Estimates from a network trained on simulations (not simulated directly).

With ML-r2SCAN meta-GGA, we obtain for Fe55W17Cr11P17 metallic glass (at.%) (remark: a learned potential made the glass) a formation energy of 0.06 eV/atom.
Calculations on a film of tetragonal YB4(100) on tetragonal ZnGeP2(100) with ML-r2SCAN+rVV10 with HSE06 band edges (remark: this method failed a lab check) yield an electron barrier of 1.03 eV.
Calculations on a film of rock-salt GdSb(100) on orthorhombic PbZrO3(001) with ML-r2SCAN+rVV10 with HSE06 band edges (remark: this method failed a lab check; 4f levels left out) yield an electron barrier of 0.28 eV.
With ML-r2SCAN meta-GGA, we obtain for a neutral Pt vacancy in Sr6PtAg5 in Cmmm (Pt-rich) a formation energy of 1.85 eV.
With ML-r2SCAN+rVV10 with HSE06 band edges, we obtain for P21/c As2Se3(010) on P3221 SiO2(10-10) a valence offset (film less substrate) of 3.51 eV.
Calculations on a-Sb57Te33Se10 (at.%) with ML-r2SCAN with HSE06's shift (remark: a learned potential made the glass; this method failed a lab check) yield an estimated Tauc gap of 0.43 eV.
Calculations on a-(Ta2O5)0.45(TiO2)0.473(Al2O3)0.076 with ML-r2SCAN+rVV10 (remark: a learned potential made the glass) yield a formation energy of -3.11 eV/atom.
With ML-r2SCAN meta-GGA, we obtain for the (100) surface of CuNi2O3 in Immm a surface energy of 0.97 J/m².
Calculations on triclinic Pb8Mn8O21 in P1 with ML-r2SCAN+U yield a mean electron effective mass of 2.12 electron masses.
Calculations on Fddd TiSi2(010) on Fm-3m Au(111) with ML-r2SCAN+rVV10 (remark: this method failed a lab check) yield a work of separation of 2.66 J/m².
Calculations on the (01-12) face of rhombohedral Na6PdMn2 in R-3m with ML-r2SCAN meta-GGA yield a work function of 2.59 eV.
With ML-r2SCAN+rVV10, we obtain for a Ti(0001) coating on IrSi(011) (MnP structure) (remark: this method failed a lab check) a work of separation of 4.72 J/m².
With ML-r2SCAN+rVV10, we obtain for Rb2LaCeTe4 in P2/m a mean electron effective mass of 22.5 electron masses.
Calculations on a N-for-S substitution (NS) in trigonal Li2ZnSeS in P3m1 with ML-DD-RSH-CAM (remark: further charges may be stable) yield a transition level above valence band (0/-1) of 1.02 eV.
With ML-r2SCAN+rVV10, we obtain for the (20-21) face of hexagonal Ti2Nb8B15Au6 in P-6m2 a surface energy of 2.50 J/m².
Calculations on orthorhombic Na3SrSnSe7 in Pnma with ML-HSE06 hybrid DFT yield an estimated band gap of 1.59 eV.